{"formula": "cubic Y3B5O12", "sg": "Ia-3d, cubic", "case": "point defect H_i", "xc": "ML-r2SCAN, against HSE06's band edges", "defect's deepest level, from the nearer band edge [eV]": 2.51}
{"formula": "InSi2Sb", "sg": "Cc", "case": "Mn on Si's site", "xc": "ML-r2SCAN, against HSE06's band edges", "defect's deepest level, from the nearer band edge [eV]": 0.306}
{"formula": "monoclinic TaON (tantalum oxynitride)", "sg": "P2_1/c, monoclinic", "case": "point defect H_i", "xc": "ML-r2SCAN, against HSE06's band edges", "defect's deepest level, from the nearer band edge [eV]": 0.326}
{"formula": "BaMgO2", "sg": "P3121", "case": "interstitial H", "xc": "ML-r2SCAN, against HSE06's band edges", "defect's deepest level, from the nearer band edge [eV]": 1.74}
{"formula": "tetragonal ordered Mg0.5Zn0.5CuSe2", "sg": "I-4, tetragonal", "case": "point defect Li_Mg", "xc": "ML-r2SCAN+rVV10, against HSE06's band edges", "defect's deepest level, from the nearer band edge [eV]": 0.236}
{"formula": "orthorhombic Cd2ZnS3 (cadmium zinc sulfide)", "sg": "Imm2, orthorhombic", "case": "point defect P_S", "xc": "ML-r2SCAN, against HSE06's band edges", "defect's deepest level, from the nearer band edge [eV]": 0.90}
{"formula": "monoclinic ordered AgInSe1.5S0.5", "sg": "C2, monoclinic", "case": "point defect O_i", "xc": "ML-r2SCAN+rVV10, against HSE06's band edges", "defect's deepest level, from the nearer band edge [eV]": 0.274}
{"formula": "rhombohedral CuVO3 (copper vanadium oxide)", "sg": "R-3, rhombohedral", "case": "point defect Hf_V", "xc": "ML-r2SCAN, against HSE06's band edges", "defect's deepest level, from the nearer band edge [eV]": 0.185}
{"formula": "monoclinic Sr9Ba6Sb4Br6Cl12", "sg": "C2, monoclinic", "case": "point defect H_i", "xc": "ML-r2SCAN, against HSE06's band edges", "defect's deepest level, from the nearer band edge [eV]": 0.81}
{"formula": "tetragonal CsCuSnS3 (cesium copper tin sulfide)", "sg": "P4/mcc, tetragonal", "case": "point defect Ti_Cu", "xc": "ML-r2SCAN, against HSE06's band edges", "defect's deepest level, from the nearer band edge [eV]": 0.99}
{"formula": "Ga3YN4", "sg": "Pm", "case": "interstitial H", "xc": "ML-r2SCAN, against HSE06's band edges", "defect's deepest level, from the nearer band edge [eV]": 0.374}
{"formula": "CsTlCdTe3", "sg": "Cc", "case": "Cs on Tl's site", "xc": "ML-r2SCAN+rVV10, against HSE06's band edges", "defect's deepest level, from the nearer band edge [eV]": 0.54}
{"formula": "monoclinic Al4GeO8", "sg": "C2/m, monoclinic", "case": "point defect Na_i", "xc": "ML-r2SCAN, against HSE06's band edges", "defect's deepest level, from the nearer band edge [eV]": 1.00}
{"formula": "rhombohedral Na2Ag2Cd3Se5 (sodium silver cadmium selenide)", "sg": "R3m, rhombohedral", "case": "point defect As_Se", "xc": "ML-r2SCAN, against HSE06's band edges", "defect's deepest level, from the nearer band edge [eV]": 0.292}
{"formula": "orthorhombic Ta2O5 (tantala)", "sg": "Pmmn, orthorhombic", "case": "point defect P_i", "xc": "ML-r2SCAN, against HSE06's band edges", "defect's deepest level, from the nearer band edge [eV]": 1.21}
{"formula": "triclinic Ag2MgVO4 (silver magnesium vanadium oxide)", "sg": "P1, triclinic", "case": "point defect Y_Mg", "xc": "ML-r2SCAN, against HSE06's band edges", "defect's deepest level, from the nearer band edge [eV]": 0.55}